- KTaO<sub>3</sub>/NaTaO<sub>3</sub> on LaAl<sub>0.75</sub>Sc<sub>0.25</sub>O<sub>3</sub>(001): an ML model of a dielectric-dependent hybrid + spin-orbit coupling (remark: this method failed a lab check) electron barrier from the first layer into the second 0.46 eV
- SrZrO<sub>3</sub>/PbHfO<sub>3</sub> on PbHfO<sub>3</sub>(001): an ML model of a dielectric-dependent hybrid + spin-orbit coupling (remark: this method failed a lab check) electron barrier from the first layer into the second -1.17 eV
- SrSnO<sub>3</sub>/Ba<sub>0.5</sub>Ca<sub>0.5</sub>Hf<sub>0.75</sub>Ge<sub>0.25</sub>O<sub>3</sub> on AgNbO<sub>3</sub>(001): an ML model of a dielectric-dependent hybrid + spin-orbit coupling (remark: this method failed a lab check) electron barrier from the first layer into the second 2.01 eV
- AgNbO<sub>3</sub>/YScO<sub>3</sub> on Ba<sub>0.5</sub>Ca<sub>0.5</sub>Hf<sub>0.75</sub>Ge<sub>0.25</sub>O<sub>3</sub>(001): an ML model of a dielectric-dependent hybrid + spin-orbit coupling (remark: this method failed a lab check) electron barrier from the first layer into the second 3.51 eV
- La<sub>0.5</sub>Bi<sub>0.5</sub>Al<sub>0.75</sub>Sc<sub>0.25</sub>O<sub>3</sub>/KTa<sub>0.75</sub>Nb<sub>0.25</sub>O<sub>3</sub> on BaTiO<sub>3</sub>(001): an ML model of a dielectric-dependent hybrid + spin-orbit coupling (remark: this method failed a lab check) electron barrier from the first layer into the second -1.14 eV
- PbTi<sub>0.25</sub>Ge<sub>0.75</sub>O<sub>3</sub>/LaGaO<sub>3</sub> on KTaO<sub>3</sub>(001): an ML model of a dielectric-dependent hybrid + spin-orbit coupling (remark: this method failed a lab check) electron barrier from the first layer into the second 2.02 eV
- PbSnO<sub>3</sub>/CaZrO<sub>3</sub> on BaTiO<sub>3</sub>(001): an ML model of a dielectric-dependent hybrid + spin-orbit coupling (remark: this method failed a lab check) electron barrier from the first layer into the second 2.14 eV
- KNbO<sub>3</sub>/KSbO<sub>3</sub> on NaNbO<sub>3</sub>(001): an ML model of a dielectric-dependent hybrid + spin-orbit coupling (remark: this method failed a lab check) electron barrier from the first layer into the second -1.76 eV
- β-Al<sub>1.25</sub>In<sub>0.25</sub>Ga<sub>0.5</sub>O<sub>3</sub>/β-In<sub>0.25</sub>Ga<sub>1.75</sub>O<sub>3</sub> on β-Al<sub>0.25</sub>Ga<sub>1.75</sub>O<sub>3</sub>(010): an ML model of a dielectric-dependent hybrid + spin-orbit coupling (remark: this method failed a lab check) electron barrier from the first layer into the second -0.99 eV
- LaSc<sub>0.75</sub>In<sub>0.25</sub>O<sub>3</sub>/LaGa<sub>0.5</sub>In<sub>0.5</sub>O<sub>3</sub> on SrSnO<sub>3</sub>(001): an ML model of a dielectric-dependent hybrid + spin-orbit coupling (remark: this method failed a lab check) electron barrier from the first layer into the second -1.19 eV
- NaTaO3/NaSbO3 on CaTiO3(001): an ML model of a dielectric-dependent hybrid + spin-orbit coupling (remark: this method failed a lab check) electron barrier from the first layer into the second -1.19 eV
- PbTiO<sub>3</sub>/KNb<sub>0.25</sub>Sb<sub>0.75</sub>O<sub>3</sub> on SrTiO<sub>3</sub>(001): an ML model of a dielectric-dependent hybrid + spin-orbit coupling (remark: this method failed a lab check) electron barrier from the first layer into the second -0.54 eV
- β-Al<sub>0.25</sub>In<sub>0.25</sub>Ga<sub>1.5</sub>O<sub>3</sub>/β-Al<sub>0.75</sub>In<sub>0.5</sub>Ga<sub>0.75</sub>O<sub>3</sub> on β-Al<sub>0.5</sub>Ga<sub>1.5</sub>O<sub>3</sub>(−201): an ML model of a dielectric-dependent hybrid + spin-orbit coupling (remark: this method failed a lab check) electron barrier from the first layer into the second 0.06 eV
- lead zirconate–BiSc0.75Al0.25O3 heterointerface, strained to SrSnO3 (001): an ML model of a dielectric-dependent hybrid + spin-orbit coupling (remark: this method failed a lab check) electron barrier from the first layer into the second -0.15 eV
- PbTiO<sub>3</sub>/Ba<sub>0.5</sub>Ca<sub>0.5</sub>Sn<sub>0.75</sub>Ti<sub>0.25</sub>O<sub>3</sub> on CaTiO<sub>3</sub>(001): an ML model of a dielectric-dependent hybrid + spin-orbit coupling (remark: this method failed a lab check) electron barrier from the first layer into the second 1.25 eV
- LaScO<sub>3</sub>/KTa<sub>0.5</sub>Sb<sub>0.5</sub>O<sub>3</sub> on SrTiO<sub>3</sub>(001): an ML model of a dielectric-dependent hybrid + spin-orbit coupling (remark: this method failed a lab check) electron barrier from the first layer into the second -1.43 eV
- KTaO<sub>3</sub>/SrZrO<sub>3</sub> on SrHfS<sub>3</sub>(001): an ML model of a dielectric-dependent hybrid + spin-orbit coupling (remark: this method failed a lab check) electron barrier from the first layer into the second 1.87 eV
- PbTiO3/BaTiO3 on BiScO3(001): an ML model of a dielectric-dependent hybrid + spin-orbit coupling (remark: this method failed a lab check) electron barrier from the first layer into the second -0.05 eV
- BaHf<sub>0.25</sub>Sn<sub>0.75</sub>O<sub>3</sub>/La<sub>0.5</sub>Bi<sub>0.5</sub>YO<sub>3</sub> on SrTiO<sub>3</sub>(001): an ML model of a dielectric-dependent hybrid + spin-orbit coupling (remark: this method failed a lab check) electron barrier from the first layer into the second 0.77 eV
- CaZr0.5Sn0.5O3/YInO3 on K0.5Na0.5TaO3(001): an ML model of a dielectric-dependent hybrid + spin-orbit coupling (remark: this method failed a lab check) electron barrier from the first layer into the second -1.04 eV
- PbZr0.25Ti0.75O3/Ba0.5Pb0.5TiO3 on LaAlO3(001): an ML model of a dielectric-dependent hybrid + spin-orbit coupling (remark: this method failed a lab check) electron barrier from the first layer into the second -0.02 eV
- BiGaO<sub>3</sub>/PbTiO<sub>3</sub> on NaNbO<sub>3</sub>(001): an ML model of a dielectric-dependent hybrid + spin-orbit coupling (remark: this method failed a lab check) electron barrier from the first layer into the second -0.61 eV
- Ba<sub>0.5</sub>Ca<sub>0.5</sub>HfO<sub>3</sub>/Ba<sub>0.5</sub>Sr<sub>0.5</sub>HfO<sub>3</sub> on KTaO<sub>3</sub>(001): an ML model of a dielectric-dependent hybrid + spin-orbit coupling (remark: this method failed a lab check) electron barrier from the first layer into the second -0.02 eV
- SrTi0.25Sn0.75O3–PbTi0.5Hf0.5O3 heterointerface, strained to BiAl0.25Sc0.75O3 (001): an ML model of a dielectric-dependent hybrid + spin-orbit coupling (remark: this method failed a lab check) electron barrier from the first layer into the second -0.74 eV